Surrogate-model predictions

compound  symmetry  system  functional  remark  result
monoclinic HfO2  P21/c  B on Hf's site next to P on Hf's site  estimated HSE06  shallow levels aren't counted  trap level Et − Ev (4-/5-) 5.67 eV
4H-SiC  P63mc  Bi on Si's site next to S on C's site  ML-predicted HSE06  -  E_bind (isolated defects minus complex) for Bi_Si^{1-} + S_C^{1+} ⇌ (Bi_Si-S_C)^{0} 1.24 eV